crystal	method	remark	valence offset (film less substrate) [eV]
film of ThOS(001) (P4/nmm) on Sr<sub>3</sub>SiO<sub>5</sub>(101) (P4/ncc)	ML-r2SCAN+rVV10 with HSE06 band edges	-	1.0
P42/nmc ZrO2(100) on P41212 TeO2(100)	ML-r2SCAN+rVV10 with HSE06 band edges	-	-0.7
Pnma Sr2Ge(100) on P-4m2 HgCdTe2(001) [zincblende (100)]	ML-r2SCAN+rVV10 with HSE06 band edges	-	0.6
P4/nmm BiOF(001) on I-42d CuBS2(101)	ML-r2SCAN+rVV10 with HSE06 band edges	-	-2.6
film of FeAs<sub>2</sub>(010) (Pnnm) on La<sub>2</sub>SiO<sub>5</sub>(100) (P2<sub>1</sub>/c)	ML-r2SCAN+rVV10 with HSE06 band edges	-	1.7
film of CaCO<sub>3</sub>(10-14) (R-3c) on GdNbO<sub>4</sub>(010) (C2/c)	ML-r2SCAN+rVV10 with HSE06 band edges	4f levels left out	0.5
film of BaMoO<sub>4</sub>(001) (I4<sub>1</sub>/a) on LiCl(100) (Fm-3m)	ML-r2SCAN+rVV10 with HSE06 band edges	-	-0.7
film of Ag<sub>2</sub>BaSnS<sub>4</sub>(001) (I222) on MgF<sub>2</sub>(110) (P4<sub>2</sub>/mnm)	ML-r2SCAN+rVV10 with HSE06 band edges	-	5.9
film of Cu<sub>2</sub>ZnGeSe<sub>4</sub>(101) (I-42m) on BaSiF<sub>6</sub>(11-20) (R-3m)	ML-r2SCAN+rVV10 with HSE06 band edges	-	5.4
film of ScN(100) (Fm-3m) on InGaP<sub>2</sub>(001) (P-4m2) [zincblende (100)]	ML-r2SCAN+rVV10 with HSE06 band edges	-	-0.4
film of RuP<sub>2</sub>(010) (Pnnm) on ZnS(100) (F-43m), coincidence cell 2	ML-r2SCAN+rVV10 with HSE06 band edges	-	0.8
Pnma SrIn2O4(001) on Fd-3m Ge(100), fit 2	ML-r2SCAN+rVV10 with HSE06 band edges	-	-3.4